Rough figures, taken from calculations and perturbed at random.

The approximate HSE06 functional places the energy of the highest saddle point for an impurity jump for diffusion of the Ni_Zn-V_Zn complex in ZnS (zinc sulfide) (#216, zinc-blende, doubly negative, unpaired electrons: 2) at 0.7 eV.
Note that the approximate r2SCAN charge-state transition level (0/-) referenced to the VBM for a calcium divacancy in CaF2 (calcium fluoride) (#225) (remark: the host may rearrange around v_Ca–v_Ca(0); the host may rearrange around v_Ca–v_Ca(-1)) is about 0.2 eV.
Evaluating the ΔE_seg (Al0.25Ga0.75As bulk → interface) for the Zn-on-Al or Zn-on-Ga substitutional defect at the interface of Al0.25Ga0.75As on (001) GaAs (0.78×10¹⁴ cm⁻²) with approximate r2SCAN gives about -0.06 eV.
In this work, the charge-state transition level (4+/2+) referenced to the VBM for substitutional Mg on the In site paired with substitutional N on the O site in cubic indium oxide (remark: the host may rearrange around Mg_In–N_O(+4)) at the approximate HSE06 level is about 1.18 eV.
The approximate HSE06 number for the pairing energy for neutral pair from neutral constituents (> 0 is attractive) of substitutional Ga on the Sn site paired with substitutional Ga on the Sn site in alpha-tin monoxide is 0.29 eV.
For interstitial H next to interstitial H in diamond cubic Si (Fd-3m), the pairing energy for H_i′ + H_i^{•} ⇌ (H_i–H_i)^{×} (> 0 is attractive) expected from approximate r2SCAN is 2.1 eV.
For B for Si in plane 5 (site 2, with 4 Si as neighbours) at a contact of amorphous Ti0.50Si0.50 on Si, sample 5, the segregation energy relative to the bulk at the approximate r2SCAN (VASP, relaxed) level of theory is -0.5 eV.
